Approximate values from a learned model (not first-principles results):

Q: What does ML-r2SCAN+rVV10 give for the (11-1) surface of ZnNiSi2O6 (C2/c)?
A: The ionization potential is 6.84 eV.

Q: What does ML-r2SCAN+rVV10 give for the (001) surface of Cs2Rb4Ag9Te8Au9S4 (P-1)?
A: The ionization potential is 3.55 eV.